At the ML-DFT (r2SCAN) level, SrMg3Pt2 (P6/mmm) shows an estimated E_g of 0.00 eV.
According to ML-r2SCAN+rVV10, melt-quenched amorphous silicon lanthanum titanium oxide (La/(Si+La+Ti) = 0.32, Ti/(Si+La+Ti) = 0.18) (remark: a learned potential made the glass) has a Young's modulus of 78 GPa.
According to ML-r2SCAN+rVV10, a neutral Te vacancy in CaSn3Te4 (Cmmm) (Te-rich chemical potentials) has a ΔE_f of 2.58 eV.
According to ML-r2SCAN+rVV10, LiHfNi8Sn (C2/m) has a bulk modulus of 180 GPa.
According to ML-r2SCAN+rVV10, Rb2Sc2HfTe6 (C2/m) has an electron effective mass m* of 0.71 m_0.
According to ML-DFT (r2SCAN), the Ru_Se + Se_Ru antisite pair in RuSe2 (Pnnm) (charge: 0) has an E_f (close antisite pair) of 5.30 eV.
At the ML-RPBE level, a Co12Pt4N3(001) slab (I4/mmm) shows a RPBE ΔE_ads(*N) of 0.63 eV.
At the ML-r2SCAN, from the Fermi surface level, Li2Cd5In2Ag3 (Cm) shows a mean free-carrier plasma frequency ω_pl of 6.27 eV.
At the ML-DFT (r2SCAN) level, a dilute solid solution of ruthenium in Sn (Im-3m) shows a solution energy relative to the elemental solute of 0.98 eV.
According to ML-r2SCAN+U, Si3O5 (Cm) has a shear elastic modulus of 32.9 GPa.
At the ML-r2SCAN and HSE06 level, HgCrPoO6 (P-31c) shows a static dielectric constant ε_0 of 31.9.
According to ML-DFT (r2SCAN), crystalline Pt3Tc on amorphous Al2O3 (remark: a learned potential made the glass; this method failed a lab check) has a Φ_m,eff of 5.32 eV.